Neither calculated nor measured, every value below is a machine-learned model's estimate of what the named method would find. Some random noise has been added.

As for an extra Hf atom between lattice sites at the buried interface of PtSn4-covered Si(110) (remark: an idealized interface), the solute segregation energy (energy with the dopant at its preferred interface site less that with it in the semiconductor) with ML-predicted r2SCAN comes out at -2.1 eV.
The ML-predicted r2SCAN number for the interface segregation energy (referenced to the dopant inside the semiconductor, negative if the best interface site attracts it) of the In_Ge substitutional defect sitting between the Cr3Ge film and the Ge(111) surface (remark: an idealized interface) is -0.62 eV.
Question: For a complex of an interstitial Ti atom and Sb at a site normally held by N at nearest-neighbour separation in β-Si3N4, what is the neutral binding energy (referenced to the two isolated neutral defects, positive if pairing is favoured) in ML-predicted HSE06? Answer: -0.05 eV.
Result for W(110) in contact with orthorhombic perovskite-type CaZrO3(001) across an interface containing Cl at 0.50 monolayer coverage (remark: this method failed a lab check: a work of adhesion's change between two substrates), ML-predicted r2SCAN+rVV10 level, work of separation: 0.50 J/m2.
